ML-r²SCAN+rVV10 gives monolayer Sb2Te3 on Bi(01-12) an unrelaxed work of separation W_sep of 0.36 J/m2.

ML-r2SCAN predicts that the (001) surface of Ta5SnSb2 (I4/mcm) has an electron work function of 3.91 eV.

ML-r2SCAN gives Sr₂FeNi₃P₄ (strontium iron nickel phosphide) (No. 2) a modulus of rigidity of 55 GPa.

ML-r2SCAN gives a neutral vacancy on the N sublattice in NSbSc₄Sn (No. 63) (N-rich regime) a ΔE_f of 4.17 eV.

ML-r2SCAN predicts that the (210) facet of Ho-Pd-Ga compound Ho₂Pd₂Ga (No. 127) has an electron work function of 3.61 eV.

ML-r2SCAN gives gallium arsenide (100) covered by palladium diantimonide an interfacial energy γ of 0.92 J/m2.

ML-HSE06 gives Sr₂Nb₁₅O₃₂ (strontium niobium oxide) (No. 148) an estimated band gap E_g of 0.14 eV.

ML-r²SCAN+rVV10 predicts that the CrPSe₃ homobilayer (remark: this method failed a lab check) has a separation energy per unit area of 0.287 J/m2.